Approximate values from a learned model for possibly hypothetical materials (not simulated directly):

compound	symmetry	method	electron band mass [m₀]
GaAl3N4	Pm	ML-r²SCAN, without spin-orbit coupling, over all directions	0.29
NaFr2As	Cmcm	ML-r²SCAN+rVV10	0.143
C24H30Ho2O18P6	P-1	ML-r2SCAN	4.3
CaNiF5	C2/c	ML-r²SCAN+U	4.3
VBiCaO5	Pbca	ML-r2SCAN	4.4
BaZrGe2O7	Pmc21	ML-r2SCAN	0.51
BaGa2O4	Ama2	ML-r2SCAN	0.39
K2Cr3Se10	P21/c	ML-r2SCAN	3.1
K2SiPtO5	R-3m	ML-r2SCAN	1.78
AuTlS3	C2/c	ML-r²SCAN+rVV10	0.61
C10H16N4O7Zn	C2/c	ML-r²SCAN+rVV10	7.9
SnCd3O2F6	P-3m1	ML-r²SCAN+rVV10	0.41